ML-DFT-r2SCAN predicts that Cu2MnCd [Fm-3m, cubic] has a largest atomic magnetic moment of 4.0 μB.

ML-DFT-r2SCAN gives VGaFe2O7 [Pnma] a largest atomic magnetic moment of 3.77 μB.